Predictions of a model fitted to DFT.

ML-r2SCAN+rVV10 predicts that a-Si0.61Mg0.39OxNy (N/(N+O) = 0.48) (remark: a learned potential made the glass) has a Young's modulus of 152 GPa.
ML-r2SCAN+rVV10 predicts that a-Si0.7Al0.3OxNy (N/(N+O) = 0.43) (remark: a learned potential made the glass) has a Young's modulus of 162 GPa.
ML-r2SCAN+rVV10 predicts that a-Bi0.83Al0.17O1.5 (remark: a learned potential made the glass) has a Young's modulus of 47 GPa.
ML-r2SCAN+rVV10 gives a-Si0.59N0.31H0.1 (ρ = 2.060 g/cm³) (remark: a learned potential made the glass) a Young's modulus of 99 GPa.
ML-r2SCAN+rVV10 predicts that a-Hf23Sb8Se69 (remark: a learned potential made the glass) has a Young's modulus of 33 GPa.
ML-r²SCAN predicts that Cu66Hf34 metallic glass (remark: a learned potential made the glass; the modulus is about 15% above a fully relaxed glass's) has a Young's modulus of 96 GPa.
ML-r2SCAN+rVV10 gives amorphous Sn54Si46 oxide (remark: a learned potential made the glass) a Young's modulus of 82 GPa.
ML-r2SCAN+rVV10 predicts that a-As5Ge33S43Te19 (remark: a learned potential made the glass) has a Young's modulus of 21 GPa.